Approximate values from a learned model for possibly hypothetical materials (not first-principles results)

Calculations on a Si-on-Se antisite defect in olivine-type Ca2SiSe4 with ML-HSE06 (remark: further charges may be stable) yield a transition level above valence band (+1/0) of 1.45 eV.